Estimated by a model fitted to DFT

4H-SiC, complex formed by vanadium replacing silicon and tellurium replacing carbon by estimated DFT-HSE06 => binding energy (positive means attraction) for (Te$_\text{C}$–vanadium$_\text{Si}$)$^{3+}$ formed from Te$_\text{C}^{2+}$ + vanadium$_\text{Si}^{1+}$ 0.25 eV